Properties predicted by machine learning for materials that may not exist

Calculations on a dilute Sb solute in Pd [Fm-3m] with ML-r2SCAN yield a heat of solution from its element of -1.73 eV.